All values below are estimates from a machine-learned model of what the named method would give, not calculations or measurements. Some random noise has been added.

Method: estimated HSE06; property: neutral complex binding energy; structure: the first-neighbour pair formed by a single Sr atom replacing Si and the Si vacancy in SiGe; value: 2.55 eV.
For a system consisting of the nearest-neighbour configuration of Mo at an interstitial site and an interstitial Au atom in silicon (remark: all defects neutral), the estimated HSE06 defect-defect binding energy is 1.07 eV.
Question: For an extra Cl atom between lattice sites attached to a complex of one vacancy and four Ga on adjoining lattice sites in Ge, what is the attachment energy (one extra neutral interstitial joining a neutral cluster, positive if bound) in estimated HSE06? Answer: about 5.1 eV.
Result for the Hf_Si substitutional defect immediately neighbouring the Sc interstitial in SiGe, estimated HSE06 level, neutral binding energy (referenced to the two isolated neutral defects, positive if pairing is favoured): 1.8 eV.
As for one Zr atom in place of a host Si atom and S occupying one Si site side by side in Si (remark: all defects neutral), the defect-defect binding energy with estimated HSE06 comes out at about 1.89 eV.
